Bi2(SO4)3 (space group #148) / ML-HSE06 hybrid DFT / predicted bandgap energy 5.90 eV
tantalum silver gold selenide (TaAg9Au2Se8) (space group #123) / ML-HSE06 hybrid DFT / predicted bandgap energy 0.41 eV